Estimates for ideal, clean interfaces

When the orthorhombic chromium tetraboride (001)/cubic lead (111) interface is calculated with surrogate r2SCAN+rVV10, the work of separation is 2.02 J/m². When Fm-3m Pt(100) on Pnnm CaCl2(100) is calculated with surrogate r2SCAN+rVV10 (remark: this method failed a lab check: work of separation), the work of separation is 0.79 J/m². When lanthanum (001) in contact with TaN-terminated ε-Fe2N-structured ditantalum nitride (−12−11) is calculated with surrogate r2SCAN+rVV10 (remark: this method has passed no lab check, and failed one on pairs that react), the work of separation is 2.59 J/m². We ran surrogate r2SCAN+rVV10 on the cubic LuPd (110)/rhombohedral aluminum fluoride (01-12) interface (remark: this method failed a lab check: work of separation) and found that its work of separation is 0.88 J/m². We ran surrogate r2SCAN+rVV10 on P6/mmm TiB2(10-12) on Im-3m Ir3Ge7(110) and found that its work of separation is 3.44 J/m². When the tetragonal ditantalum boride (101)/monoclinic Hf2Te (001) interface is calculated with surrogate r2SCAN+rVV10, the work of separation is 2.62 J/m². When P6222 NbGe2(10-11) on P42/mnm TaO2(100) is calculated with surrogate r2SCAN+rVV10, the work of separation is 1.86 J/m². We ran surrogate r2SCAN+rVV10 on the cubic SrMg (100)/tetragonal iron platinum (101) interface and found that its work of separation is 2.72 J/m².